Properties predicted by machine learning for known or invented materials (not first-principles results):

Calculations on a Ca antisite on the Te site in CaMg$_{2}$Te$_{3}$ [Cc] with ML-DFT-HSE06 (remark: further charges may be stable) yield a transition level above valence band (0/-1) of 2.86 eV.

With ML-DFT-HSE06, we obtain for K on Ba's site in BaYCuSe3 [Cmcm] (remark: further charges may be stable) a transition level above valence band (0/-1) of 0.02 eV.

Calculations on a P monovacancy in Be$_{3}$In$_{2}$P$_{4}$ [C2/c] with ML-r2SCAN+rVV10 with HSE06 band edges (remark: further charges may be stable) yield a transition level above valence band (0/-1) of 0.90 eV.

Calculations on a Fe-on-In substitution in AlAs$_{2}$In [P$\bar{4}$m2] with ML-DFT-HSE06 (remark: further charges may be stable) yield a transition level above valence band (0/-1) of 0.59 eV.